Machine-learning estimates, not calculations

crystal	functional	remark	result
technetium(10-11) [P6₃/mmc] covered by copper(100) [Fm-3m]	ML-r2SCAN+rVV10	-	ideal work of separation (W_sep) 4.15 J/m^2
LaZn(100) [Pm-3m] covered by YCo₅(10-10) [P6/mmm]	ML-r2SCAN+rVV10	-	ideal work of separation (W_sep) 3.6 J/m^2
iridium(111) on an aluminum fluoride (11−20) substrate	ML-r2SCAN+rVV10	this method failed a lab check: a work of adhesion's change between two substrates	separation work 0.3 J/m^2
YCu₅(0001) [P6/mmm] covered by silver(111) [Fm-3m]	ML-r2SCAN+rVV10	-	ideal work of separation (W_sep) 2.85 J/m^2
Pnma IrGe(001) on C2/m Y2Si2O7(110)	ML-r2SCAN+rVV10	this method failed a lab check: work of separation	ideal work of separation (W_sep) 1.09 J/m^2
lithium cobalt oxide (10-14) [R-3m] covered by CuAl(001) [C2/m]	ML-r2SCAN+rVV10	this method failed a lab check: work of separation	ideal work of separation (W_sep) 2.78 J/m^2
beryllium aluminate (100) [Pnma] covered by TmMg(100) [Pm-3m]	ML-r2SCAN+rVV10	this method failed a lab check: work of separation	ideal work of separation (W_sep) 2.26 J/m^2
lanthanum gallate (100) [Pnma] covered by Zr₃Si(110) [P4₂/n]	ML-r2SCAN+rVV10	this method failed a lab check: work of separation	ideal work of separation (W_sep) 3.41 J/m^2